A fitted model's guesses (not first-principles results):

At the ML-r²SCAN level, Ag3Ni2(010) surface in C2/m shows a r²SCAN ΔE_ads(H) of -0.38 eV. At the ML-RPBE level, PtHfO4(110) surface in C2/c shows a H adsorption energy (RPBE) of -1.00 eV. At the ML-RPBE level, the (041) surface of NaSi6 in Cmcm shows a CO adsorption energy (RPBE) of -0.65 eV. According to an ML model of the study of adsorption in HSE06+D4 (starting from r2SCAN's structures), Nb3Tm2Si(21-30) surface in P6_3/mmc has a N adsorption energy (HSE06+D4) of -3.08 eV. According to an ML model of the study of adsorption in HSE06+D4 (starting from r2SCAN's structures), the (0001) surface of GdScO3 in R-3 has a H adsorption energy (HSE06+D4) of 0.69 eV. At the ML-RPBE level, IrRu2Nb(001) surface in Cmcm shows a Cl adsorption energy (RPBE) of -1.52 eV. According to ML-RPBE, InNiCoSc(110) surface in F-43m has an O adsorption energy (RPBE) of -1.55 eV. At the ML-r²SCAN level, La5Si3N(111) surface in I4/mcm shows a r²SCAN ΔE_ads(F) of -3.25 eV. At the ML model of the study of adsorption in HSE06+D4 (starting from r2SCAN+rVV10's structures) level, the (111) surface of CaAu2Ga in Pnma shows a H adsorption energy (HSE06+D4) of -0.32 eV. At the ML-r²SCAN level, Sr4As3(012) surface in Pmc2_1 shows a ΔE_ads(CO) at the r²SCAN level of -0.94 eV. According to ML-RPBE, the (100) surface of Li3Pt in Fm-3m has a H adsorption energy (RPBE) of -0.46 eV. At the ML model of the study of adsorption in HSE06 (starting from r2SCAN's structures) level, the (001) surface of La3Ta2S2N4 in I4/mmm shows a DFT-HSE06 adsorption energy of atomic chlorine of -0.80 eV. According to ML-RPBE, the (0001) surface of CoRuPd in R-3m has a S adsorption energy (RPBE) of -0.57 eV. According to ML-RPBE, TiZr2C2(001) surface in C2/m has a N adsorption energy (RPBE) of -2.45 eV. According to ML-r²SCAN, the (011) facet of cherepanovite (RhAs) has a r²SCAN ΔE_ads(H) of -0.08 eV. According to ML-r²SCAN, AlTi7Se8(100) surface in Fm-3m has a ΔE_ads(CO) at the r²SCAN level of -1.22 eV. According to ML-r²SCAN, Au5Ni7(20-3) surface in C2/m has a r²SCAN ΔE_ads(H) of -0.50 eV. According to ML-r²SCAN, the (0001) surface of GaHf3C2 in P63/mmc has a ΔE_ads(CO) at the r²SCAN level of -3.37 eV. At the ML-RPBE level, Al4Mn5V(112) surface in P4/mmm shows a H adsorption energy (RPBE) of -0.57 eV. According to ML-RPBE, Bi3Nb2(01-12) surface in R-3c has an OH adsorption energy (RPBE) of -0.73 eV. At the ML model of the study of adsorption in HSE06 (starting from r2SCAN's structures) level, Zr32BC24N7(001) surface in P4/mmm shows a DFT-HSE06 adsorption energy of atomic nitrogen of -0.98 eV. According to ML-r²SCAN, cubic V2HfO7(100) surface in Pa-3 has a ΔE_ads(H2O) at the r²SCAN level of -1.21 eV. At the ML model of the study of adsorption in HSE06 (starting from r2SCAN's structures) level, Ag2ScYGe2(0001) surface in P3m1 shows a NH3 adsorption energy (HSE06) of -1.06 eV. According to ML-RPBE, the (010) surface of ThGe in Cmcm has an OH adsorption energy (RPBE) of -1.55 eV. At the ML model of the study of adsorption in HSE06+D4 (starting from r2SCAN's structures) level, the (20-1) surface of TaNb2Zn3W3N9 in C2/m shows an adsorption energy E_ads of CO calculated using HSE06 with the D4 dispersion correction of -1.78 eV. According to ML-r²SCAN, Pd3Ge(001) surface in Cmcm has a r²SCAN ΔE_ads(O) of 1.20 eV. According to an ML model of the study of adsorption in HSE06+D4 (starting from r2SCAN's structures), the (10-10) surface of Hf3Ru4Ga in P-62m has an adsorption energy E_ads of CO calculated using HSE06 with the D4 dispersion correction of -2.83 eV. At the ML-r²SCAN level, SnAlMn4Ge(100) surface in P1 shows a r²SCAN ΔE_ads(H) of -0.47 eV. According to ML-RPBE, VAlSe3(01-12) surface in R-3 has a CO adsorption energy (RPBE) of -0.50 eV. According to an ML model of the study of adsorption in HSE06+D4 (starting from r2SCAN+rVV10's structures), LiBiTe(010) surface in C2/m has a Cl adsorption energy (HSE06+D4) of -0.78 eV. According to ML-RPBE, CuFe6LaLi2Ge2(10-11) surface in P-3m1 has a H adsorption energy (RPBE) of -0.55 eV. At the ML-r²SCAN level, Zn5Hf4Sc(110) surface in P4/mmm shows a ΔE_ads(H2O) at the r²SCAN level of -1.11 eV.